To the reader: each result here is what a machine-learned model estimates the named functional would give, not a calculation or measurement. Some random noise has been added.

Density functional theory with ML-predicted DFT-r2SCAN puts the interface segregation energy (lowest-energy interface site minus semiconductor bulk site) for the Ca/Si(001) heterointerface hosting an extra tungsten atom between lattice sites (remark: an idealized interface) at about -2.2 eV.
The ML-predicted r2SCAN+rVV10 functional places the relaxed work of separation for Ag(001) in contact with C40-type TaSi2(0001) across an interface containing sulfur at an areal density of 5.1 nm^-2 (remark: this method has passed no lab check, and failed one on pairs that react) at about 0.94 J/m2.
ML-predicted DFT-r2SCAN puts the segregation energy per atom (most stable interface position minus a position inside the semiconductor) for antimony occupying one Si site at the Si(110) face beneath a layer of Ir (remark: an idealized interface) at -0.9 eV.
The segregation energy (final minus initial energy as the dopant leaves the semiconductor interior for the best interface site) for an extra scandium atom between lattice sites at the buried interface of Zr2Si-covered Ge(111) (remark: an idealized interface), according to ML-predicted DFT-r2SCAN, is -2.52 eV.
Turning to the B_{Ge}-Liᵢ associate in zinc-blende SiGe (F4̄3m, No. 216, an ordered alloy), the ML-predicted DFT-HSE06 E_bind for neutral defects (positive = bound) amounts to 1.7 eV.
ML-predicted DFT-HSE06 | Pd on Ge's site next to interstitial Zn in diamond-cubic Ge (Fd-3m) | E_bind (energy released on pairing) for neutral pair from neutral constituents | about 2.6 eV
With exchange and correlation described by ML-predicted DFT-r2SCAN, the energy of segregation (dopant at the optimal interface site minus dopant in the semiconductor) for one aluminum atom in place of a host Ge atom at the boundary between Ge(110) and a film of Ag (remark: an idealized interface) is -0.3 eV.
Going by ML-predicted r2SCAN+rVV10, the relaxed work of separation (cost per unit area of detaching the film, with the impurity on the more favourable face) for Pt(111) in contact with O-terminated delafossite-type PtCoO2(0001) across an interface containing hydrogen at an areal density of 12.5 nm^-2 (remark: this method has passed no lab check, and failed one on pairs that react) should be 1.2 J/m2.
The short answer is that the ML-predicted DFT-r2SCAN segregation energy per atom (most stable interface position minus a position inside the semiconductor) for antimony occupying one Si site located at the Si(110)/V3Sn boundary (remark: an idealized interface) is -0.6 eV.
If you need the pair binding energy (neutral pair from neutral constituents, positive if bound) for As on P's site next to Sb on P's site in zinc-blende InP (F-43m), ML-predicted DFT-HSE06 gives 0.45 eV.
